Estimates, from a fitted model

Columns: ML-estimated forbidden gap [eV]; ML-estimated Debye θ [K]
FeRb<sub>3</sub>O<sub>3</sub> is 2.43, 228
CrBaTeO<sub>6</sub> is 1.82, 358
MnAg<sub>2</sub>GeSe<sub>4</sub> is 1.53, 182
SnLaCsS<sub>4</sub> is 2.95, 180
As<sub>0.01</sub>B<sub>0.99</sub> is 1.87, 1354
ZnTeSe3 is 1.40, 193
Mn<sub>2</sub>Zr<sub>5</sub>Hf<sub>2</sub>Se<sub>18</sub> is 0.78, 206
AgC<sub>3.75</sub>S<sub>0.25</sub>N<sub>3</sub> is 3.66, 179